formula  space group  case  theory  remark  result
monoclinic SrSn3S4  Pm, No. 6  point defect O_i, in the growth limit that most favours this defect  ML-r2SCAN+rVV10 with HSE06 band edges  further charges may be stable  ΔH_f (E_F = E_VBM + E_g/2) 1.20 eV
monoclinic Al4CuAg3Se8  P2_1, No. 4  -  ML-r2SCAN  -  lattice contribution to the thermal conductivity at room temperature (directional average, single isotope per element, r2SCAN + BTE) 0.73 W m⁻¹ K⁻¹
rhombohedral Hf5CuAl3  R-3, No. 148  -  ML-r2SCAN  -  bulk resistivity at room temperature 95 uOhm cm
tetragonal Be2SnSiP4  I-4, No. 82  -  ML-r2SCAN, quasi-harmonic to first order  -  mean linear thermal expansion coefficient at room temperature from r2SCAN 5.1 10⁻⁶/K